Machine-learning estimates, not calculations

| Compound | System | Method | Remark | Result |
|---|---|---|---|---|
| monoclinic ZrO2 | C on O's site next to Te on O's site | ML-predicted HSE06 | shallow levels aren't counted | +4/+2 level relative to the VBM 2.7 eV |
| bulk hexagonal BN | Y on B's site next to Zn on B's site | surrogate HSE06 | shallow levels aren't counted | +2/+1 level relative to the VBM 0.15 eV |
| bulk 2H-MoS2 | Se-on-S substitution paired with Na at a site normally held by Mo at nearest-neighbour distance | ML-estimated HSE06 | shallow levels aren't counted | -2/-3 charge-state transition energy above the VBM 1.07 eV |
| β-Ga2O3 | Te on O's site next to interstitial Na | ML-HSE06 | shallow levels aren't counted | ε(+3/+1) referenced to the valence band edge 1.31 eV |